# Predictions of a model fitted to DFT for possibly hypothetical materials

Compound, Symmetry, Method, E_ads(O) from r2SCAN [eV]
(10-10) trigonal Hf4In2C3Bi2 surface, "P-3m1, trigonal", ML-r2SCAN meta-GGA, -1.36